Rough figures, taken from calculations and perturbed at random.

Going by approximate r²SCAN, the ΔE_m ([1 1 -1] direction) for N diffusing interstitially in Al5Y3O12 (Ia-3d, garnet, singly negative) should be about 1.34 eV.
Note on Zr migration by the interstitial mechanism in Si3N4 (P63/m, β-phase, charge +2, unpaired electrons: 2): ΔE_m ([0 0 1] direction) with approximate r²SCAN is 0.35 eV.
What does approximate r²SCAN give for the migration barrier in the (0 0 1) plane of vanadium diffusing interstitially in GaInAs2 (P-4m2, ordered zinc-blende, doubly positive, unpaired electrons: 3)? about 1.0 eV.
The ΔE_m ([0 0 1] direction) for Pd diffusing interstitially in ZrSiO4 (I41/amd, zircon-type, net charge 0), according to approximate r²SCAN, is about 0.20 eV.
With approximate r²SCAN, the three-dimensional migration energy for Cl diffusing interstitially in BAs (F-43m, zinc-blende, singly positive) is 1.83 eV.
Note on B diffusing interstitially in Pt (Fm-3m, fcc): three-dimensional migration energy with approximate r²SCAN is 1.3 eV.
Result for V_Ni-mediated Ru_Ni diffusion in NiSi (Pnma, orthorhombic), approximate r²SCAN level, ΔE_m ([1 0 0] direction): about 2.93 eV.
For the three-dimensional migration energy of Mg diffusing interstitially in AlAs (F-43m, zinc-blende, doubly positive), approximate r²SCAN yields about 0.48 eV.
For a system consisting of V_Co-mediated Ga_Co diffusion in CoSi2 (Fm-3m, fluorite-type), the approximate r²SCAN three-dimensional migration energy is about 3.14 eV.
Modelling As diffusing interstitially in Ga2O3 (C2/m, β-phase, triply positive) with approximate HSE, one finds that the ΔE_m ([0 1 0] direction) is 0.78 eV.
